Estimated by a model fitted to DFT

At the ML-r²SCAN+rVV10 level, Pmmn Ag3Sn(100) on I4/mcm Zr2Ni(110) shows an ideal work of separation of 2.7 J m-2. At the ML-r²SCAN+rVV10 level, a cubic ZrB12 (100)/tetragonal WO3 (001) junction (remark: this method failed a lab check: work of separation) shows an ideal work of separation of 1.5 J m-2. According to ML-r²SCAN+rVV10, F-43m BP(110) on F-43m TmNiSb(110) has an ideal work of separation of 2.3 J m-2. At the ML-r²SCAN+rVV10 level, a tetragonal CuAl2 (211)/hexagonal AuSn (10-10) junction shows an ideal work of separation of 1.7 J m-2. According to ML-r²SCAN+rVV10, a rock-salt ThP (100)/rock-salt LiF (100) junction (remark: this method failed a lab check: work of separation) has an ideal work of separation of 0.6 J m-2. At the ML-r²SCAN+rVV10 level, P63/mmc Cd(10-11) on Pnma Ir3Si4(100) shows an ideal work of separation of 2.1 J m-2. According to ML-r²SCAN+rVV10, a Pb (111) coating on ε-TaN-structured TaN (10−11) (remark: this method has passed no lab check, and failed one on pairs that react) has an ideal work of separation of 1.5 J m-2. At the ML-r²SCAN+rVV10 level, a tetragonal Hf2Si (001)/chalcopyrite AgAlTe2 (101) junction (remark: this method failed a lab check: work of separation) shows an ideal work of separation of 2.3 J m-2. According to ML-r²SCAN+rVV10, a cubic AlP (111)B/cubic CdF2 (111) junction has an ideal work of separation of 1.8 J m-2. At the ML-r²SCAN+rVV10 level, a cubic TiN (100)/rhombohedral Sb (0001) junction shows an ideal work of separation of 0.6 J m-2. According to ML-r²SCAN+rVV10, a hexagonal Hf (10-10)/tetragonal Mo5Si3 (100) junction has an ideal work of separation of 4.5 J m-2. At the ML-r²SCAN+rVV10 level, a tetragonal W5Si3 (100)/cubic PtAl (100) junction shows an ideal work of separation of 3.1 J m-2. According to ML-r²SCAN+rVV10, a hexagonal NbB2 (10-11)/trigonal Hf2N2S (0001) junction (remark: this method failed a lab check: work of separation) has an ideal work of separation of 1.7 J m-2. According to ML-r²SCAN+rVV10, an orthorhombic Ir2Si (100)/orthorhombic MoO3 (100) junction (remark: this method failed a lab check: work of separation) has an ideal work of separation of 1.5 J m-2. At the ML-r²SCAN+rVV10 level, Amm2 KNbO3(010) on P43212 Cu2S(101) shows an ideal work of separation of 0.6 J m-2. At the ML-r²SCAN+rVV10 level, a fcc Pt (110)/cubic CsPbCl3 (100) junction (remark: this method failed a lab check: work of separation) shows an ideal work of separation of 1.2 J m-2.